Formula & Method & Remark & Result \\
\hline
Sb$_{2}$Se$_{3}$(100) [Pnma] covered by SrCl$_{2}$(111) [Fm$\bar{3}$m], fit 2 & ML-r2SCAN+rVV10 with HSE06 band edges & - & valence band offset of SrCl$_{2}$ with respect to Sb$_{2}$Se$_{3}$ -2.42 eV \\
P63/mmc MoS2(0001) on I-42m Zr3GeO8(101) & ML-r2SCAN+rVV10 with HSE06 band edges & - & valence band offset of MoS$_{2}$ with respect to Zr$_{3}$GeO$_{8}$ 1.40 eV \\
P4/nmm SnO(001) on P3221 SiO2(01-11) & ML-r2SCAN+rVV10 with HSE06 band edges & - & valence band offset of SnO with respect to SiO$_{2}$ 4.49 eV \\
AuBr(001) [P4$_{2}$/ncm] covered by AlInN$_{2}$(010) [Pmc2$_{1}$] [wurtzite (10-10)] & ML-r2SCAN+rVV10 with HSE06 band edges & - & valence band offset of AlInN$_{2}$ with respect to AuBr -0.16 eV \\
Y$_{6}$WO$_{12}$(11$\bar{2}$0) [R$\bar{3}$] covered by NaF(100) [Fm$\bar{3}$m] & ML-r2SCAN+rVV10 with HSE06 band edges & - & valence band offset of NaF with respect to Y$_{6}$WO$_{12}$ -3.22 eV \\
P-4m2 InGaAs2(100) [zincblende (110)] on Fm-3m CeO2(111) & ML-r2SCAN+rVV10 with HSE06 band edges & - & valence band offset of InGaAs$_{2}$ with respect to CeO$_{2}$ 2.52 eV \\
BaO(100) [Fm$\bar{3}$m] covered by BaCu$_{4}$S$_{3}$(011) [Cmcm], fit 2 & ML-r2SCAN+rVV10 with HSE06 band edges & - & valence band offset of BaCu$_{4}$S$_{3}$ with respect to BaO 1.11 eV \\
RbLaO$_{2}$(0001) [R$\bar{3}$m] covered by DyCl$_{3}$(001) [Cmcm] & ML-r2SCAN+rVV10 with HSE06 band edges & 4f levels left out & valence band offset of DyCl$_{3}$ with respect to RbLaO$_{2}$ -3.88 eV \\
Bi$_{2}$Ti$_{4}$O$_{11}$(201) [C2/c] covered by MgCl$_{2}$(0001) [P$\bar{3}$m1] & ML-r2SCAN+rVV10 with HSE06 band edges & - & valence band offset of MgCl$_{2}$ with respect to Bi$_{2}$Ti$_{4}$O$_{11}$ -1.48 eV \\
SiGe(110) [F$\bar{4}$3m] covered by BeO(10$\bar{1}$0) [P6$_{3}$mc] & ML-r2SCAN+rVV10 with HSE06 band edges & - & valence band offset of BeO with respect to SiGe -4.45 eV \\
LaAlO$_{3}$(01$\bar{1}$2) [R$\bar{3}$c] covered by SrSi$_{6}$N$_{8}$(010) [Imm2] & ML-r2SCAN+rVV10 with HSE06 band edges & - & valence band offset of SrSi$_{6}$N$_{8}$ with respect to LaAlO$_{3}$ 0.98 eV \\
KNbO$_{3}$(100) [Amm2] covered by NaF(100) [Fm$\bar{3}$m] & ML-r2SCAN+rVV10 with HSE06 band edges & - & valence band offset of NaF with respect to KNbO$_{3}$ -2.25 eV \\
B$_{6}$O(01$\bar{1}$2) [R$\bar{3}$m] covered by SrGd$_{2}$O$_{4}$(001) [Pnma] & ML-r2SCAN+rVV10 with HSE06 band edges & 4f levels left out & valence band offset of SrGd$_{2}$O$_{4}$ with respect to B$_{6}$O -1.98 eV \\
MoTe$_{2}$(0001) [P6$_{3}$/mmc] covered by NaCl(100) [Fm$\bar{3}$m] & ML-r2SCAN+rVV10 with HSE06 band edges & - & valence band offset of NaCl with respect to MoTe$_{2}$ -2.52 eV \\
K$_{2}$HgO$_{2}$(001) [I4/mmm] covered by La$_{4}$O$_{4}$Se$_{3}$(010) [Amm2] & ML-r2SCAN+rVV10 with HSE06 band edges & - & valence band offset of La$_{4}$O$_{4}$Se$_{3}$ with respect to K$_{2}$HgO$_{2}$ 1.47 eV \\
GaN(100) [F$\bar{4}$3m] covered by GeO$_{2}$(110) [P4$_{2}$/mnm] & ML-r2SCAN+rVV10 with HSE06 band edges & - & valence band offset of GeO$_{2}$ with respect to GaN -1.15 eV \\
SiO$_{2}$(01$\bar{1}$1) [P3$_{2}$21] covered by Bi$_{2}$Se$_{3}$(0001) [R$\bar{3}$m] & ML-r2SCAN+rVV10 with HSE06 band edges & - & valence band offset of Bi$_{2}$Se$_{3}$ with respect to SiO$_{2}$ 3.37 eV \\
I4/mmm K2HgO2(001) on Fm-3m CsF(100) & ML-r2SCAN+rVV10 with HSE06 band edges & - & valence band offset of K$_{2}$HgO$_{2}$ with respect to CsF 2.75 eV \\
TiO$_{2}$(100) [P4$_{2}$/mnm] covered by SrMoO$_{4}$(101) [I4$_{1}$/a], fit 2 & ML-r2SCAN+rVV10 with HSE06 band edges & - & valence band offset of SrMoO$_{4}$ with respect to TiO$_{2}$ -0.01 eV \\
GaF$_{3}$(10$\bar{1}$4) [R$\bar{3}$c] covered by Cu$_{3}$TaSe$_{4}$(110) [P$\bar{4}$3m] & ML-r2SCAN+rVV10 with HSE06 band edges & - & valence band offset of Cu$_{3}$TaSe$_{4}$ with respect to GaF$_{3}$ 5.72 eV \\
Ca$_{4}$Al$_{6}$O$_{13}$(100) [I$\bar{4}$3m] covered by CsAuCl$_{3}$(001) [I4/mmm] & ML-r2SCAN+rVV10 with HSE06 band edges & - & valence band offset of CsAuCl$_{3}$ with respect to Ca$_{4}$Al$_{6}$O$_{13}$ 1.14 eV \\
Ga$_{2}$AsP(100) [P$\bar{4}$m2] [zincblende (110)] covered by TlF(001) [Pbcm] & ML-r2SCAN+rVV10 with HSE06 band edges & - & valence band offset of TlF with respect to Ga$_{2}$AsP -2.29 eV \\
Pnnm RuP2(101) on Fm-3m PbS(110) & ML-r2SCAN+rVV10 with HSE06 band edges & - & valence band offset of RuP$_{2}$ with respect to PbS -0.04 eV \\
P63/mmc YSF(0001) on P63/mmc MoSe2(0001) & ML-r2SCAN+rVV10 with HSE06 band edges & - & valence band offset of YSF with respect to MoSe$_{2}$ -1.33 eV \\
P-421m BaSe3(100) on Pm-3m BaZrO3(100) & ML-r2SCAN+rVV10 with HSE06 band edges & - & valence band offset of BaSe$_{3}$ with respect to BaZrO$_{3}$ 1.42 eV \\
ZrOS(100) [P2$_{1}$3] covered by MgTe(10$\bar{1}$0) [P6$_{3}$mc] & ML-r2SCAN+rVV10 with HSE06 band edges & - & valence band offset of MgTe with respect to ZrOS 1.32 eV \\
Si(110) [Fd$\bar{3}$m] covered by BiO$_{2}$(100) [C2/c] & ML-r2SCAN+rVV10 with HSE06 band edges & - & valence band offset of BiO$_{2}$ with respect to Si -1.22 eV \\
P63mc CdSe(10-10) on I41/amd TbVO4(100) & ML-r2SCAN+rVV10 with HSE06 band edges & 4f levels left out & valence band offset of CdSe with respect to TbVO$_{4}$ 2.84 eV \\
Ibam SiS2(010) on Immm LiC(101) & ML-r2SCAN+rVV10 with HSE06 band edges & - & valence band offset of SiS$_{2}$ with respect to LiC -0.65 eV \\
PbTe(110) [Fm$\bar{3}$m] covered by Cu$_{3}$PSe$_{4}$(110) [Pmn2$_{1}$] & ML-r2SCAN+rVV10 with HSE06 band edges & - & valence band offset of Cu$_{3}$PSe$_{4}$ with respect to PbTe -0.09 eV \\
CaIn$_{2}$P$_{2}$(10$\bar{1}$0) [P6$_{3}$/mmc] covered by CsCl(110) [Pm$\bar{3}$m] & ML-r2SCAN+rVV10 with HSE06 band edges & - & valence band offset of CsCl with respect to CaIn$_{2}$P$_{2}$ -4.87 eV \\
MnF$_{2}$(101) [P4$_{2}$/mnm] covered by SrZrO$_{3}$(100) [Pm$\bar{3}$m] & ML-r2SCAN+rVV10 with HSE06 band edges & - & valence band offset of SrZrO$_{3}$ with respect to MnF$_{2}$ -0.49 eV \\